| Compound | Space group | Functional | Birefringence at 589 nm |
|---|---|---|---|
| MnV₂O₄F₂ | Pnma, #62 | ML-r2SCAN+U shifted to the HSE06 gap | 0.58 |
| Bi₄La₆O₁₅ | C2/c, #15 | ML-r2SCAN shifted to the HSE06 gap with spin–orbit coupling | 0.072 |